1. DySr5Zn6 [Cmmm]: ML-r2SCAN elastic constant C66 16.6 GPa
2. MoV2O5 [P-1]: ML-r2SCAN+U magnon bandwidth W 215 meV
3. Au3Cu4Ga [#71]: ML-r2SCAN average interband ε₂ between 800 and 2500 nm 42.8
4. CuGa4Ni3 [#123]: ML-r2SCAN position of the reflectivity dip 607 nm
5. Cs2S4Zn3 [#72]: ML-r2SCAN estimated lowest direct bandgap 3.43 eV
6. Nb4AlB3 [P63/mmc]: ML-r2SCAN reflectance (λ = 550 nm) 49.3 %
7. BiGa3O6 [#148]: ML-HSE06 birefringence Δn 0.041
8. Fd-3m LaRu2(100) on P-4m2 AlGaAs2(001) [zincblende (100)]: ML-r2SCAN+rVV10 interface dipole potential -1.01 eV
9. La2OSe2(100) surface [#14]: ML-r2SCAN mean tensile surface stress (τ_11 + τ_22)/2 0.27 N/m
10. Ag2CaMnSb2 [#6]: ML-r2SCAN smallest principal plasma frequency 0.57 eV
11. VCrMnGa [F-43m]: ML-r2SCAN real relative permittivity (n² − k²) at 633 nm 12.3
12. AlAs1−xSbx (x = 0.25)/InxGa1−xP (x = 0.875), coherently strained to (110)-oriented InP: ML-HSE06 + SOC estimated band gap E_g of the second layer 1.31 eV